Estimates for ideal, clean interfaces

Cu (001)–B-ended NbB₂ (0001) (aluminium diboride structure) interface
functional: surrogate r²SCAN+rVV10
remark: this method has passed no lab check, and failed one on pairs that react
ideal work of separation: 3.5 J/m2